- Er(10-10) on top of cubic ZrO2(111): ML-r²SCAN+rVV10 with HSE06 band edges (remark: this method failed a lab check; 4f levels left out) n-SBH 0.64 eV